Provenance: each value below was estimated by a machine-learned model emulating the named method, and none was calculated or measured. Some random noise has been added.

The ML-predicted HSE06 value of the defect-pair binding energy (all species neutral, positive for attraction) for the nearest-neighbour pair of the Y-on-Ge substitution and the Au_Ge substitutional defect in germanium is 1.8 eV.
Going by ML-predicted r2SCAN+rVV10, the work of separation after relaxation for the RuAl(110)/Y-ended YB2(11-21) (aluminium diboride structure) interface after the addition of Zr at a dose of 1.3e15 cm^-2 (remark: this method has passed no lab check, and failed one on pairs that react) should be 2.7 J/m2.
Note that the ML-predicted HSE06 neutral-state binding energy for Ti occupying one W site in the first coordination shell of the Se vacancy in monolayer WSe2 is about 0.95 eV.
The ML-predicted r2SCAN data give the minimum segregation energy (interface minus semiconductor interior, at the most favourable site) for P on a host lattice site at the Al (fcc)/Ge(001) interface (remark: an idealized interface) as -1.62 eV.
With the ML-predicted r2SCAN functional, the interface segregation energy (referenced to the dopant inside the semiconductor, negative if the best interface site attracts it) for one Cl atom in an interstitial position in the interfacial region of Ti3Pd5/Si(110) (remark: an idealized interface) works out to -2.4 eV.
If you need the segregation energy per atom (most stable interface position minus a position inside the semiconductor) for an interstitial Ru atom at the interface of amorphous Si0.9Ge0.1O2 on Si(001) (remark: an idealized interface; a learned potential made the glass), ML-predicted r2SCAN gives -0.7 eV.
The ML-predicted HSE06 functional places the pair dissociation energy (energy needed to split the neutral pair into isolated neutral defects) for Zn at a site normally held by Si and Sc on the Si sublattice side by side in SiGe at 0.2 eV.
[ML-predicted r2SCAN] The dopant segregation energy (positive if the dopant prefers the semiconductor interior to every interface site) for substitutional Mg on the Si site at the buried interface of TiPdGe-covered SiGe(001) (remark: an idealized interface) is about -1.58 eV.
The ML-predicted r2SCAN number for the interfacial work of separation (both surfaces relaxed, impurity retained by the one that binds it more strongly) of Tl(0001) on NbB(111) (CrB structure) with F impurities at 7.3e14 cm⁻² where the two meet (remark: not checked against measurements) is 0.8 J/m2.
Property: interfacial work of separation (both surfaces relaxed, impurity retained by the one that binds it more strongly); system: the interface between Cu(001) and MoB(112) (α-MoB structure) containing Al impurities at 1.0e15 cm⁻² (remark: this method has passed no lab check, and failed one on pairs that react); ML-predicted r2SCAN+rVV10 value: about 3.65 J/m2.
In this work, the binding energy (drop in energy from two distant neutral defects to one neutral pair) for La on the Si sublattice paired with an interstitial Zn atom at nearest-neighbour distance in Si at the ML-predicted HSE06 level is about 2.62 eV.
We report the ML-predicted r2SCAN interfacial dopant segregation energy for Ni at an interstitial site at the interface between VB (relaxed from COD 2107291) and Ge(001) (remark: an idealized interface) as -1.60 eV.
ML-predicted r2SCAN+rVV10 | the Bi(0001)/molybdenum disilicide-type MoSi2(101) stack with B at a dose of 8.3e14 cm^-2 between the layers (remark: this method has passed no lab check, and failed one on pairs that react) | work of adhesion (energy per area to part the interface into relaxed surfaces, leaving the impurity where the energy is lower) | about 0.81 J/m²
At the ML-predicted r2SCAN+rVV10 level, the relaxed work of separation (impurity left on the energetically preferred surface) for Ru(0001) deposited over 13.6 atoms of B per square nanometre on rock salt-type MgO(001) (remark: this method failed a lab check: a work of adhesion's change between two substrates) is 1.07 J/m2.
The value we adopt for the ML-predicted HSE06 pair stabilization energy (energy saved by combining two neutral defects into a neutral complex) of the Mg_Si substitutional defect and Zn occupying one Ge site side by side in SiGe, ordered as zinc blende (the real alloy is random) is 1.31 eV.
Next is Al substituting for Si paired with an interstitial Ni atom at nearest-neighbour distance in Si (Fd-3m), where ML-predicted HSE06 puts the pair dissociation energy (energy needed to split the neutral pair into isolated neutral defects) at 1.6 eV.
